Surrogate-model predictions

| Crystal | Symmetry | System | Method | Remark | Result |
|---|---|---|---|---|---|
| zinc-blende SiGe | F-43m | missing Si atom paired with a Cr interstitial, an ordered alloy | ML-HSE06 | shallow levels aren't counted | transition level below conduction band (0/-1) 0.53 eV |
| θ-Al2O3 | - | W at a site normally held by Al and a single H interstitial on neighbouring sites | ML-estimated HSE06 | shallow levels aren't counted | +4/+3 transition level relative to the CBM (downward) 5.17 eV |
| α-quartz SiO2 | P3221 | Ge at a Si site beside a Ca atom occupying a Si site | ML-predicted HSE06 | shallow levels aren't counted | charge transition level (-1/-2) below the conduction band minimum 4.58 eV |
| HfZrO4 | Pc | nearest-neighbor pair of an O interstitial and a V_Hf vacancy, an ordered alloy | surrogate HSE06 | shallow levels aren't counted | energy of the +2/0 transition below the conduction band bottom 4.53 eV |
| litharge-type SnO | - | Zr atom occupying a Sn site paired with a vacancy on the Sn site | ML-HSE06 | shallow levels aren't counted | E_C − ε(-1/-2) 0.44 eV |
| GaSb-I | - | fluorine substituting for antimony next to magnesium on the gallium site | estimated HSE06 | shallow levels aren't counted | charge transition level (0/-1) below the conduction band minimum 0.31 eV |
| HfO2 | Pca21 | Si on O's site next to interstitial F | ML-HSE06 | shallow levels aren't counted | transition level below conduction band (+1/-1) 2.82 eV |
| 3C-SiC | - | vacancy of C next to interstitial Ni | estimated HSE06 | shallow levels aren't counted | energy of the +1/0 transition below the conduction band bottom 0.62 eV |
| InGaZnO4 | P2/m | interstitial O atom paired with Ti substituting for Ga at nearest-neighbour distance, an ordered alloy | ML-HSE06 | shallow levels aren't counted | depth of the +1/-1 level below the CBM 0.79 eV |
| w-AlN | - | W on Al's site next to interstitial H | surrogate HSE06 | shallow levels aren't counted | +4/+2 thermodynamic level below the CBM 4.62 eV |
| wurtzite ZnO | - | Mo_Zn-V_O pair | surrogate HSE06 | shallow levels aren't counted | +5/+4 level below the conduction band minimum 2.25 eV |
| zinc-blende CdTe | F-43m | Be on Cd's site next to a vacancy of Cd | ML-predicted HSE06 | shallow levels aren't counted | distance of the 0/-2 level below the conduction band 0.9 eV |
| bixbyite Y2O3 | - | one Sb atom in place of a host Y atom adjacent to one Li atom in place of a host Y atom | surrogate HSE06 | shallow levels aren't counted | 0/-2 thermodynamic level below the CBM 1.97 eV |
| wurtzite GaN | - | interstitial manganese beside iron at a gallium site | ML-estimated HSE06 | shallow levels aren't counted | depth of the +1/0 level below the CBM 0.99 eV |
| tetragonal SrTiO3 | I4/mcm | complex of N replacing an O atom and substitutional Sc on the Sr sublattice | estimated HSE06 | shallow levels aren't counted | E_C − ε(+5/+4) 2.01 eV |
| quartz-type GeO2 | - | nearest-neighbor pair of a F atom occupying an O site and Ca substituting for Ge | surrogate HSE06 | shallow levels aren't counted | transition level below conduction band (+2/+1) 5.06 eV |
| zinc-blende GaAs | - | vacant As site in the first coordination shell of F at an interstitial site | ML-estimated HSE06 | shallow levels aren't counted | depth of the 0/-2 level below the CBM 0.18 eV |
| CaF2 | Fm-3m | Nb_Ca-Na_i complex | estimated HSE06 | shallow levels aren't counted | -1/-2 transition level relative to the CBM (downward) 0.16 eV |
| 2H-WS2 | P63/mmc | Mo at a site normally held by W as a nearest neighbour of substitutional Re on the W site | ML-predicted HSE06 | shallow levels aren't counted | distance of the +1/0 level below the conduction band 0.5 eV |
| β-Ga2O3 | - | C_O substitution next to a C atom at an interstitial site | ML-HSE06 | shallow levels aren't counted | +6/+4 transition level relative to the CBM (downward) 2.99 eV |